formula	symmetry	system	functional	remark	result
amorphous Ta61Se39 oxynitride with 34% N	-	-	ML-DFT (r2SCAN)	a learned potential made the glass	predicted gap with tail states 2.28 eV
melt-quenched amorphous Al2O3–PbO (61.3 mol% Al2O3, 38.7 mol% PbO)	-	-	ML-DFT (r2SCAN)	a learned potential made the glass	static dielectric constant 11.3
Na3BP2	P2_1/c, #14	Mg dopant on a Na site	ML-r2SCAN with HSE06 band edges	further charges may be stable	transition level above valence band (+1/0) 2.06 eV
Si20H12F6O4	P-1, #2	-	ML-r2SCAN+rVV10	-	hole mass 1.36 m_e
ordered Ta0.4Nb0.6(103) surface	I4/mmm, #139	-	ML-DFT (r2SCAN)	-	work function 4.10 eV
amorphous Pb75Al25 oxynitride with 6% N	-	-	ML-r2SCAN+rVV10	a learned potential made the glass	formation energy -1.73 eV/atom
PbSnO3/BaxCa1−xHfO3 (x = 0.5), (001) orientation, at the in-plane lattice constant of PbTiO3	-	-	an ML model of a dielectric-dependent hybrid + SOC	this method failed a lab check	hole barrier from the first layer into the second 0.86 eV
V3Pd contact on InP(001)	-	-	ML-DFT (r2SCAN)	-	interface energy -0.06 J/m²
Si3H8C3N8O8	C2/m, #12	-	ML-r2SCAN+rVV10	-	hole mass 8.5 m_e
BaFe4S6	P4/mmm	neutral Fe vacancy, Fe-rich	ML-DFT (r2SCAN)	-	formation energy 1.17 eV
WRh3 contact on ZnS(110)	-	-	ML-DFT (r2SCAN)	-	interface energy 1.48 J/m²
ZnRh2Ba5	I4/mcm, #140	-	ML-DFT (r2SCAN)	-	formation energy -0.21 eV per atom
Se3Ni20B6	Fm-3m, #225	-	ML-DFT (r2SCAN)	-	shear modulus 72 GPa
GaFe2ThC(001) surface	Cmcm, #63	-	ML-DFT (r2SCAN)	-	surface energy 1.94 J/m²
melt-quenched amorphous Si21Se79 (at.%)	-	-	ML-r2SCAN+D3	a learned potential made the glass	predicted gap without tail states 1.97 eV
BaMgS2O6	R-3, #148	-	ML-DFT (r2SCAN)	-	electron effective mass 2.04 electron masses
monoclinic V2O5(001)/hexagonal Ru(0001) interface	-	-	ML-r2SCAN+rVV10	this method failed a lab check	work of separation 1.76 J/m²
Cr8MoTa3(11-20) surface	P3m1, #156	-	ML-DFT (r2SCAN)	-	work function 4.29 eV
In(101) coating on LaInO3(001)	-	-	ML-r2SCAN+rVV10 with HSE06 band edges	-	electron barrier 1.37 eV
rhombohedral Ti8C5(01-12)/tetragonal AgInTe2(001) interface	-	-	ML-r2SCAN+rVV10	this method failed a lab check	work of separation 1.83 J/m²
SrSn3Sb12Ru15	P63/mcm	-	ML-PBEsol + SOC	-	phonon-limited resistivity at 300 K 89 μΩ cm
Li9ZrNb3Zn3	I4mm	-	ML-DFT (r2SCAN)	-	formation energy 0.03 eV per atom
melt-quenched amorphous Al0.66Zr0.29La0.05O1.16N0.33	-	-	ML-DFT (r2SCAN)	a learned potential made the glass	static dielectric constant 14.8
GaCa6As3P6(001) surface	Pnma, #62	-	ML-DFT (r2SCAN)	-	surface energy 0.66 J/m²